Estimates for ideal, clean interfaces

Compound & Theory & Remark & Result \\
\hline
Pm-3m HoHg(111) on F-43m CdTe(110) & ML-predicted r²SCAN+rVV10 & this method failed a lab check: work of separation & work of interfacial separation 1.68 J m⁻² \\
P-3m1 Ba5Ta4O15(0001) on P63/mmc MoS2(0001) & ML-predicted r²SCAN+rVV10 & - & work of interfacial separation 0.39 J m⁻² \\
tetragonal CuBSe$_{2}$(110)/tetragonal TeO$_{2}$(100) & ML-predicted r²SCAN+rVV10 & - & work of interfacial separation 0.34 J m⁻² \\
monoclinic Nb$_{2}$Se$_{3}$(10-1)/cubic RuAl(100) & ML-predicted r²SCAN+rVV10 & - & work of interfacial separation 2.57 J m⁻² \\
hexagonal ZrTe(10-10)/orthorhombic Sr$_{2}$In$_{2}$O$_{5}$(100) & ML-predicted r²SCAN+rVV10 & this method failed a lab check: work of separation & work of interfacial separation 0.88 J m⁻² \\
hexagonal AlN(0001)B/rhombohedral Al$_{2}$O$_{3}$(0001) & ML-predicted r²SCAN+rVV10 & - & work of interfacial separation 2.47 J m⁻² \\
film of RuAl(110) on TiB(210) & ML-predicted r²SCAN+rVV10 & this method has passed no lab check, and failed one on pairs that react & work of separation (WoS) 4.55 J m⁻² \\
tetragonal Pt$_{2}$Si(100)/cubic TiCoSb(110) & ML-predicted r²SCAN+rVV10 & this method failed a lab check: work of separation & work of interfacial separation 3.23 J m⁻² \\
monoclinic GdTaO$_{4}$(010)/tetragonal Sm$_{2}$O$_{2}$Te(101) & ML-predicted r²SCAN+rVV10 & - & work of interfacial separation 0.93 J m⁻² \\
P63/mmc V2AlC(0001) on P42/mnm TiO2(100) & ML-predicted r²SCAN+rVV10 & this method failed a lab check: work of separation & work of interfacial separation 2.74 J m⁻² \\
cubic LaPb$_{3}$(110)/hexagonal LaZn$_{5}$(10-10) & ML-predicted r²SCAN+rVV10 & - & work of interfacial separation 1.83 J m⁻² \\
rhombohedral Ca$_{2}$PI(10-14)/monoclinic Li$_{3}$TaO$_{4}$(001) & ML-predicted r²SCAN+rVV10 & - & work of interfacial separation 0.86 J m⁻² \\